ML estimates for real and hypothetical materials (not simulated directly):

ML-r²SCAN+rVV10 run on bilayer AuS(SH) (remark: this method failed a lab check) finished: work of separation = 0.347 J/m²
ML-r²SCAN+rVV10 run on bilayer Pt2Te2Se (remark: this method failed a lab check) finished: work of separation = 0.492 J/m²
ML-r²SCAN+rVV10 run on two-layer Cu3Te2O6Br2 (remark: this method failed a lab check) finished: work of separation = 0.272 J/m²
ML-r²SCAN+rVV10 run on two-layer Mg2CuO2Br2 (remark: this method failed a lab check) finished: work of separation = 0.256 J/m²
ML-r²SCAN+rVV10 run on bilayer WSe2 (remark: this method failed a lab check) finished: work of separation = 0.350 J/m²
ML-r²SCAN+rVV10 run on two-layer Fe2TlS3 (remark: this method failed a lab check) finished: work of separation = 0.318 J/m²
ML-r²SCAN+rVV10 run on two-layer VMnSe3 (remark: this method failed a lab check) finished: work of separation = 0.385 J/m²
ML-r²SCAN+rVV10 run on two-layer InSBr (remark: this method failed a lab check) finished: work of separation = 0.204 J/m²
ML-r²SCAN+rVV10 run on two-layer V2NbTe2 (remark: this method failed a lab check) finished: work of separation = 0.384 J/m²
ML-r²SCAN+rVV10 run on bilayer ZnBr2 (group 164) (remark: this method failed a lab check) finished: work of separation = 0.189 J/m²
ML-r²SCAN+rVV10 run on bilayer AlSiS3 (remark: this method failed a lab check) finished: work of separation = 0.246 J/m²
ML-r²SCAN+rVV10 run on 1T-Nb2CS2 bilayer (remark: this method failed a lab check) finished: work of separation = 0.393 J/m²
ML-r²SCAN+rVV10 run on bilayer FeSiTe3 (remark: this method failed a lab check) finished: work of separation = 0.293 J/m²
ML-r²SCAN+rVV10 run on two-layer Ca2CuO2Br2 (remark: this method failed a lab check) finished: work of separation = 0.274 J/m²
ML-r²SCAN+rVV10 run on two-layer TaFeTe4 (remark: this method failed a lab check) finished: work of separation = 0.360 J/m²
ML-r²SCAN+rVV10 run on two-layer ScHCl (remark: this method failed a lab check) finished: work of separation = 0.232 J/m²
ML-r²SCAN+rVV10 run on two-layer PdITe (remark: this method failed a lab check) finished: work of separation = 0.438 J/m²
ML-r²SCAN+rVV10 run on two-layer ScAgP2S6 (remark: this method failed a lab check) finished: work of separation = 0.242 J/m²
ML-r²SCAN+rVV10 run on two-layer ZrS (remark: this method failed a lab check) finished: work of separation = 0.480 J/m²
ML-r²SCAN+rVV10 run on bilayer IrFeSe5 (remark: this method failed a lab check) finished: work of separation = 0.475 J/m²
ML-r²SCAN+rVV10 run on two-layer IrSe2 (remark: this method failed a lab check) finished: work of separation = 0.612 J/m²
ML-r²SCAN+rVV10 run on two-layer TaOsS4 (remark: this method failed a lab check) finished: work of separation = 0.362 J/m²
ML-r²SCAN+rVV10 run on two-layer Mn5S2I6 (remark: this method failed a lab check) finished: work of separation = 0.240 J/m²
ML-r²SCAN+rVV10 run on two-layer GaGeTe3 (remark: this method failed a lab check) finished: work of separation = 0.274 J/m²
ML-r²SCAN+rVV10 run on two-layer NbS2Br2 (remark: this method failed a lab check) finished: work of separation = 0.224 J/m²
ML-r²SCAN+rVV10 run on bilayer Cu3S2O6Br2 (remark: this method failed a lab check) finished: work of separation = 0.246 J/m²
ML-r²SCAN+rVV10 run on bilayer CsHg5Cl11 (remark: this method failed a lab check) finished: work of separation = 0.375 J/m²
ML-r²SCAN+rVV10 run on two-layer MgI(OH) (remark: this method failed a lab check) finished: work of separation = 0.305 J/m²
ML-r²SCAN+rVV10 run on two-layer NaClO2 (remark: this method failed a lab check) finished: work of separation = 0.288 J/m²
ML-r²SCAN+rVV10 run on As2S3 bilayer (space group No. 2) (remark: this method failed a lab check) finished: work of separation = 0.261 J/m²
ML-r²SCAN+rVV10 run on bilayer PuSeO3 (remark: this method failed a lab check) finished: work of separation = 0.402 J/m²
ML-r²SCAN+rVV10 run on two-layer MnC4N2H8O4 (remark: this method failed a lab check) finished: work of separation = 0.411 J/m²